{"formula": "AgCaNaSiO4", "sg": "I-4, No. 82", "xc": "ML-DFT-HSE06", "estimated energy gap [eV]": 3.16}